Surrogate-model predictions

## orthorhombic IrGe(101) grown on orthorhombic Ru₄Si₃(001)
ML-predicted r2SCAN+rVV10 results
ideal work of separation: 3.36 J m⁻²